Learned estimates of DFT results for real and hypothetical materials

Compound  Theory  Remark  Hole barrier from the first layer into the second [eV]
In0.5Ga0.5P/GaAs0.75Sb0.25 heterostructure, pseudomorphic on In0.25Ga0.75As(001)  ML-HSE06 with spin–orbit coupling  this method failed a lab check  -0.65
AlAs0.25Sb0.75/In0.25Al0.75As0.625Sb0.375 heterostructure, pseudomorphic on GaAs(001)  ML-HSE06 with spin–orbit coupling  this method failed a lab check  0.19
GaAs0.625P0.375/Al0.125Ga0.875As heterostructure, pseudomorphic on GaAs(001)  ML-HSE06 with spin–orbit coupling  this method failed a lab check  -0.03
In0.125Al0.1875Ga0.6875As0.1875Sb0.8125/Al0.375In0.625Sb heterostructure, pseudomorphic on AlSb(001)  ML-HSE06 with spin–orbit coupling  this method failed a lab check  -0.09
AlSb/Cd0.5625Mg0.4375S0.1875Se0.8125 heterostructure, pseudomorphic on InP(001)  ML-HSE06 with spin–orbit coupling  this method failed a lab check  1.84
ZnSe0.625Te0.375/AlP0.25Sb0.75 on In0.9375Ga0.0625P(110)  ML-HSE06 with spin–orbit coupling  this method failed a lab check  -0.81
In0.375Ga0.625As0.8125Sb0.1875/In0.3125Al0.6875As0.5625Sb0.4375 on GaAs(001)  ML-HSE06 with spin–orbit coupling  this method failed a lab check  0.02
In0.4375Ga0.5625As0.9375Sb0.0625/Hg0.5Mg0.5S0.875Se0.125 heterostructure, pseudomorphic on InP(001)  ML-HSE06 with spin–orbit coupling  this method failed a lab check  1.26
MgS0.375Se0.625/In0.5Al0.1875Ga0.3125P heterostructure, pseudomorphic on InP(001)  ML-HSE06 with spin–orbit coupling  this method failed a lab check  -1.52
Al0.625Ga0.375As/Cd0.375Mg0.625S heterostructure, pseudomorphic on GaAs(001)  ML-HSE06 with spin–orbit coupling  this method failed a lab check  1.84
Zn0.25Cd0.75S0.875Se0.125/InAs0.125P0.875 heterostructure, pseudomorphic on InP(110)  ML-HSE06 with spin–orbit coupling  this method failed a lab check  -0.88
In0.875Ga0.125As/In0.6875Ga0.3125As0.5625P0.4375 on In0.75Al0.25P(110)  ML-HSE06 with spin–orbit coupling  this method failed a lab check  0.34
In0.125Ga0.875Sb/In0.6875Ga0.3125As0.375P0.625 on GaSb(001)  ML-HSE06 with spin–orbit coupling  this method failed a lab check  0.62
AlP/In0.0625Al0.5625Ga0.375As0.875P0.125 heterostructure, pseudomorphic on AlAs0.6875P0.3125(001)  ML-HSE06 with spin–orbit coupling  this method failed a lab check  -0.66
In0.375Al0.625Sb/InSb heterostructure, pseudomorphic on In0.75Al0.25Sb(110)  ML-HSE06 with spin–orbit coupling  this method failed a lab check  -0.28
Si0.78125Ge0.21875/Si0.3125Ge0.6875 heterostructure, pseudomorphic on Si0.15625Ge0.84375(001)  ML-HSE06 with spin–orbit coupling  this method failed a lab check  -0.24
GaAs/In0.375Ga0.625As heterostructure, pseudomorphic on In0.5Al0.5As0.3125P0.6875(110)  ML-HSE06 with spin–orbit coupling  this method failed a lab check  -0.07
GaAs0.5625Sb0.4375/In0.4375Ga0.5625As heterostructure, pseudomorphic on Ge(110)  ML-HSE06 with spin–orbit coupling  this method failed a lab check  0.40
InSb/GaAs0.8125P0.0625Sb0.125 heterostructure, pseudomorphic on GaAs(001)  ML-HSE06 with spin–orbit coupling  this method failed a lab check  1.25
Al0.1875Ga0.8125N/In0.125Al0.375Ga0.5N heterostructure, pseudomorphic on AlN(0001)  ML-HSE06 with spin–orbit coupling  this method failed a lab check  -0.10
AlAs0.5Sb0.5/In0.25Al0.75As0.4375Sb0.5625 heterostructure, pseudomorphic on GaSb(001)  ML-HSE06 with spin–orbit coupling  this method failed a lab check  -0.08
GaN/In0.0625Ga0.9375N on In0.0625Ga0.9375N(0001)  ML-HSE06 with spin–orbit coupling  this method failed a lab check  -0.04
MgSe0.25Te0.75/Zn0.5625Mg0.4375Se heterostructure, pseudomorphic on InP(001)  ML-HSE06 with spin–orbit coupling  this method failed a lab check  0.70
In0.25Ga0.75P0.1875Sb0.8125/In0.0625Al0.3125Ga0.625Sb heterostructure, pseudomorphic on Al0.9375Ga0.0625Sb(001)  ML-HSE06 with spin–orbit coupling  this method failed a lab check  0.08